These calculated values have been blurred a little, so none is exact.

Result for an interstitial H atom paired with a Ca vacancy in CaF2 (No. 225), approximate PBE0 level, transition level above valence band (0/-1): 2.1 eV.
We consider the N self-interstitial paired with the N self-interstitial in wurtzite AlN, for which the approximate r²SCAN binding energy (positive if they attract) (N_i(-1) + N_i(-1) → N_i–N_i(-2)) is -0.3 eV.
The predicted transition level above valence band (0/-2) for an interstitial F atom paired with B at the Si position in zinc blende Si0.5Ge0.5 (alloy in an ordered configuration) (remark: B_Si–F_i(0) can rearrange into a lower defect; B_Si–F_i can rearrange into a lower defect), using approximate HSE, is about 0.35 eV.
[approximate r²SCAN] The upper bound on the migration barrier (in all three dimensions) for Si_i migration in α-quartz GeO2 (charge state +4) (remark: The lowest form's or the saddle's largest moves, in the smaller cell and then in HSE06, add up to over 0.8 Å, so HSE06's value is less sure) is 1.74 eV.
This section concerns Pb_Ge or Pb_Si at the Ge/Si(111) interface (1.95 x 10^14 cm^-2), whose segregation energy (from the interior of Ge) in approximate HSE is -0.1 eV.
Going by approximate r2SCAN+rVV10, the unrelaxed work of separation for monolayer BiOCl on PdTe2 should be about 0.6 J/m².
For Sc at the Ti position paired with Al at the Ti position in tetragonal TiSrO3 (remark: sensitive to the host's soft mode; the perfect host can distort, which the reference lacks; the host may rearrange around Al_Ti–Sc_Ti(0)), approximate HSE gives the binding energy (positive if they attract) (between neutral defects) as 0.7 eV.
According to approximate r²SCAN, the segregation energy at the deepest site for Bi in Au at 750 K equals about -0.59 eV.
The entry for an interstitial F atom paired with an interstitial F atom in α-Ge records the approximate r²SCAN binding energy (positive if they attract) (F_i(-1) + F_i(-1) → F_i–F_i(-2)) as about -0.2 eV.
We report the approximate r²SCAN upper bound on the migration barrier (in all three dimensions) for Cu_i migration in tetragonal SnO (charge state +1) as 1.8 eV.
If you need the valence offset (film less substrate) for ZnSe2(100) on top of SiC(100) [F-43m], approximate r2SCAN+rVV10 with HSE06 band edges gives about 2.64 eV.
For Y at the Zr position paired with N at the O position in ordered Hf0.5Zr0.5O2 (No. 7, alloy in an ordered configuration), the lowest energy found relative to the nearest pair (charge -2, 4.03 Å apart) at the approximate r²SCAN level of theory is about -0.21 eV.
For a system consisting of substitutional Se on Ge or Si sites at the Si0.5Ge0.5/Si(110) interface (1.19 x 10^14 cm^-2) (remark: the alloy is an ordered stand-in), the approximate HSE energy relative to the main interface site (in place of Si, in the interior of Si) is about 0.0 eV.
For H_i migration in bixbyite Y2O3 (charge state -1) (remark: The lowest form's or the saddle's largest moves, in the smaller cell and then in HSE06, add up to over 0.8 Å, so HSE06's value is less sure), we find the approximate r²SCAN migration barrier (in all three dimensions) to be 1.61 eV.
For an O vacancy paired with N at the O position in ZrSiO4 (No. 141), approximate HSE gives the binding energy (positive if they attract) (Fermi level at the host's own trapped electron's level) as about -0.6 eV.
In the case of substitutional B on Ge or Si sites at the Si0.75Ge0.25/Si(110) interface (1.19 x 10^14 cm^-2) (remark: the alloy is an ordered stand-in), the partition energy (inside Si0.75Ge0.25 less inside Si) from approximate HSE is about -0.1 eV.
Checked the approximate r2SCAN+rVV10 with HSE06 band edges conduction offset (film less substrate) for cubic CdSe(110) on top of ScVO4(100) and got about 0.37 eV.
